According to ML-r²SCAN, monoclinic W2Zn2SrBa3S12 [C2/c, no. 15] has a me* of 2.10 m_e.

At the ML-r2SCAN with HSE06 band edges level, VSb2 in contact with AlP (110) (remark: this method failed a lab check) shows an electron injection barrier of 0.83 eV.

According to ML-r2SCAN on a learned potential's paths, Mg migration by the interstitial mechanism in Mg2Be3SiS7 [R-3c] (charge: 2, path: the easiest) has a migration barrier of 0.75 eV.

At the ML-r²SCAN level, RuPt on amorphous ZrO2 (remark: a learned potential made the glass) shows an unrelaxed work of separation of 1.80 J m-2.

According to ML-r2SCAN+rVV10, a (0001)-oriented rhombohedral AlHgSbTe surface [R3m, no. 160] has an E_vac − E_VBM of 5.15 eV.

According to ML-r²SCAN, the a-HfO2–crystalline MoVN2 interface (remark: a learned potential made the glass) has an unrelaxed work of separation of 1.96 J m-2.

At the ML-r2SCAN+rVV10 level, AgBr (100) [Fm-3m] on a SnTe (111) [Fm-3m] substrate (remark: this method failed a lab check) shows a work per unit area to separate the interface into two free surfaces of 0.51 J m-2.

According to ML-r²SCAN, amorphous La41Y28Zr19Ti12 oxide (remark: a learned potential made the glass) has an εs of 23.1.

At the ML-r2SCAN with hybrid band edges level, a-Ge0.9Ta0.1O1.76N0.2 on a GaN substrate (remark: a learned potential made the glass; this method failed a lab check) shows a conduction band step from GaN to Ge0.9Ta0.1O1.76N0.2 of 0.94 eV.

According to ML-r²SCAN, a (112)-oriented tetragonal AlGa4Pt3Sr2 surface [P-4m2, no. 115] has a work function of 3.64 eV.

At the ML-r2SCAN with HSE06 band edges level, a bromine substitutional on tellurium in orthorhombic SnHgBaTe4 [I222, no. 23] (in the growth that favours it most) (remark: further charges may be stable) shows a defect formation energy with EF halfway between the VBM and CBM of 0.68 eV.

At the ML-r2SCAN+rVV10 with HSE06 band edges level, Sn (100) deposited on LiF (110) (rock salt structure) shows an electron injection barrier of 6.11 eV.

According to ML-r2SCAN+rVV10 with HSE06 band edges, an IrO2 (110) contact to ML PdS2 (remark: this method failed a lab check) has an electron injection barrier of 1.14 eV.

At the ML-r2SCAN+U level, AgNiPaO4 [Imma] shows a me* of 2.56 m_e.

According to ML-r2SCAN+rVV10, TiN (001) deposited on InTaO4 (010) (wolframite structure) (remark: this method failed a lab check) has a reversible work per unit area to separate the interface into two free surfaces of 1.58 J m-2.

According to an ML model of a dielectric-dependent hybrid + spin-orbit coupling, a LaGaO3/AgNbO3 heterostructure, strained to NdGaO3 (001) (remark: this method failed a lab check) has a valence band step from AgNbO3 to LaGaO3 of -1.10 eV.

At the ML-r²SCAN level, the (110) surface of Ba4NbCr3O11 [C2/c] shows an E_vac − E_VBM of 2.76 eV.

According to ML-r2SCAN with HSE06's shift, amorphous As23Te6Se71 (remark: a learned potential made the glass; this method failed a lab check) has an estimated Eg (Tauc) of 1.35 eV.

According to ML-r²SCAN, amorphous Y0.67W0.28Zr0.05O0.4N1.03 (remark: a learned potential made the glass) has an εs of 21.2.

According to ML-r2SCAN+rVV10, a (100)-oriented tetragonal GaRbTe2 surface [I4/mcm, no. 140] has an E_vac − E_VBM of 5.42 eV.

According to an ML model of a learned potential, amorphous Al43Si36Ta21 oxide has a volumetric mass density of 3.62 g cm⁻³.

According to ML-HSE, monoclinic P6H6Po6 [P2_1/c, no. 14] has an estimated E_gap of 1.12 eV.

At the ML-r²SCAN level, Zr3Zn4Sb2 [C2/m] shows a plasma frequency of 2.76 eV.

According to ML-r²SCAN, HfTi2Pd4Sb4 [I-42m] has an optical permittivity ε_opt of 19.1.

At the ML-r²SCAN level, ScP in contact with SiGe (100) shows an interfacial energy of 1.14 J m-2.

According to ML-r2SCAN+rVV10, La3SbTe2 [C2/c] has an E_f of -1.78 eV/atom.

According to ML-r2SCAN with HSE06 band edges, an arsenic substitutional on sulfur in monoclinic IrSiS [P2_1/c, no. 14] (remark: further charges may be stable) has a (0/-) defect level above the top of the valence band of 0.17 eV.

At the ML-rev-vdW-DF2 level, HgICl [Pmmn] shows an E_f of -0.43 eV/atom.

According to ML-r²SCAN, tetragonal IrCrSrP2 [I-4m2, no. 119] has an estimated E_gap of 0.00 eV.

According to ML-r2SCAN with HSE06 band edges, C on O's site in Pb4ZrTi3O12 [I4mm] (remark: further charges may be stable) has a (0/-) defect level above the top of the valence band of 1.71 eV.

At the ML-r2SCAN+U level, orthorhombic V2MnBaNa2O8 [Imm2, no. 44] shows a valence-band hole effective mass of 9.7 m_e.

According to ML-r2SCAN+rVV10, TiO2 (110) [P4_2/mnm] on a RuSe2 (110) [Pa-3] substrate, lattice match 2 (remark: this method failed a lab check) has a work per unit area to separate the interface into two free surfaces of 0.60 J m-2.